Machine-learning estimates, not calculations

Si₃Ge(210) [P4̄m2] [diamond structure (310)] with an IrGe(001) [Pnma] overlayer; ML-predicted r²SCAN+rVV10 (remark: this method failed a lab check: work of separation); work of separation: 2.62 J m-2
Pbcn W2C(010) on Fm-3m TaN(100); ML-predicted r²SCAN+rVV10; work of separation: 4.06 J m-2
ZrSi₂(010) [Cmcm] with a CoSi(110) [P2₁3] overlayer; ML-predicted r²SCAN+rVV10; work of separation: 3.36 J m-2
AlInN₂(010) [Pmc2₁] [wurtzite (10-10)] with a TaB(010) [Cmcm] overlayer; ML-predicted r²SCAN+rVV10 (remark: this method failed a lab check: work of separation); work of separation: 3.67 J m-2
P63/mmc PtSb(10-10) on Cmc21 ZrGeTe4(010); ML-predicted r²SCAN+rVV10 (remark: this method failed a lab check: work of separation); work of separation: 0.51 J m-2
P63/mmc NbSe2(0001) on P-3m1 CaO2H2(0001); ML-predicted r²SCAN+rVV10 (remark: this method failed a lab check: work of separation); work of separation: 0.35 J m-2
Ru₂Si(100) [Pnma] with a TaIrTe₄(001) [Pmn2₁] overlayer; ML-predicted r²SCAN+rVV10; work of separation: 1.94 J m-2
Ni₅Ge₃(100) [C2] with a MoTe₂(001) [P2₁/m] overlayer; ML-predicted r²SCAN+rVV10; work of separation: 1.21 J m-2
Sr₂Ge(010) [Pnma] with a NbIr(100) [P4/mmm] overlayer; ML-predicted r²SCAN+rVV10 (remark: this method failed a lab check: work of separation); work of separation: 2.94 J m-2
Rh(001) on NbSi₂(112̄1) (C40 type); ML-predicted r²SCAN+rVV10 (remark: this method has passed no lab check, and failed one on pairs that react); work of separation: 5.11 J m-2
ZrS₂(0001) [P3̄m1] with a ZrSi(010) [Cmcm] overlayer; ML-predicted r²SCAN+rVV10 (remark: this method failed a lab check: work of separation); work of separation: 0.37 J m-2
P-6m2 TaN(10-10) on P63/mmc Sr(0001); ML-predicted r²SCAN+rVV10; work of separation: 2.05 J m-2
RbCaF₃(110) [Pm3̄m] with a HfSi(110) [Pnma] overlayer; ML-predicted r²SCAN+rVV10 (remark: this method failed a lab check: work of separation); work of separation: 0.97 J m-2
Nb₂B₃(010) [Cmcm] with a Fe₂B(101) [I4/mcm] overlayer; ML-predicted r²SCAN+rVV10; work of separation: 4.61 J m-2
CuI(110) [F4̄3m] with a ZnSnAs₂(101) [I4̄2d] overlayer; ML-predicted r²SCAN+rVV10; work of separation: 0.46 J m-2
Tl(101̄1) [P6₃/mmc] with a Ru(0001) [P6₃/mmc] overlayer; ML-predicted r²SCAN+rVV10; work of separation: 2.35 J m-2